ML-r2SCAN+rVV10 shifted to the HSE06 gap predicts that Co1 Hf3 O16 Ta1 Ti3 (P1) has an Abbe no. of 21.1.